Estimated by a model fitted to DFT

## Cmcm Pd3Te2(110) on I4/mcm Zr2Ni(101)
surrogate r2SCAN+rVV10 results
ideal work of separation (W_sep): 3.9 J/m2

## Fe3Al(100)/TiC(100) junction
surrogate r2SCAN+rVV10 results
ideal work of separation (W_sep): 3.5 J/m2

## ZnTe(100)/TlBiS2(10-14) junction
surrogate r2SCAN+rVV10 results
ideal work of separation (W_sep): 0.6 J/m2

## Nb5Si3(101)/HfIr3(111) junction
surrogate r2SCAN+rVV10 results
ideal work of separation (W_sep): 4.9 J/m2

## Ba3SnO(100)/WSi2(110) junction
surrogate r2SCAN+rVV10 results
ideal work of separation (W_sep): 1.8 J/m2

## Ag2F(10-10)/ZrSiO4(110) junction
surrogate r2SCAN+rVV10 results
remark: this method failed a lab check: work of separation
ideal work of separation (W_sep): 1.2 J/m2

## Cu2O(111)/AlN(0001)A junction
surrogate r2SCAN+rVV10 results
ideal work of separation (W_sep): 2.9 J/m2

## Ir3Si4(100)/NiGe(101) junction
surrogate r2SCAN+rVV10 results
ideal work of separation (W_sep): 3 J/m2

## GaP(100)/La2Si2O7(011) junction
surrogate r2SCAN+rVV10 results
ideal work of separation (W_sep): 1.4 J/m2

## TaB(111)/Ca4Sb2O(001) junction
surrogate r2SCAN+rVV10 results
remark: this method failed a lab check: work of separation
ideal work of separation (W_sep): 1.6 J/m2

## Ba3Nb2O8(01-12)/BaO(100) junction
surrogate r2SCAN+rVV10 results
ideal work of separation (W_sep): 0.6 J/m2

## VH2(111)/LaMg3(111) junction
surrogate r2SCAN+rVV10 results
ideal work of separation (W_sep): 1.9 J/m2

## Sr3SnO(100)/W2B(101) junction
surrogate r2SCAN+rVV10 results
ideal work of separation (W_sep): 2.2 J/m2

## PaN(111)/CaMg2Sb2(0001) junction
surrogate r2SCAN+rVV10 results
remark: this method failed a lab check: work of separation
ideal work of separation (W_sep): 1.5 J/m2

## bcc W(100)/Hf3Si2(100) junction
surrogate r2SCAN+rVV10 results
ideal work of separation (W_sep): 5.1 J/m2

## SiTe2(0001)/Ta3N5(001) junction
surrogate r2SCAN+rVV10 results
remark: this method failed a lab check: work of separation
ideal work of separation (W_sep): 0.8 J/m2